Rough figures, taken from calculations and perturbed at random

Calculations on the Sn–Au complex (Sn_Si–Au_Si) in diamond cubic silicon with approximate HSE06 hybrid DFT yield a pair binding energy for Au_Si[0] + Sn_Si[0] -> (Au_Si–Sn_Si)[0] (> 0 is attractive) of 0.09 eV.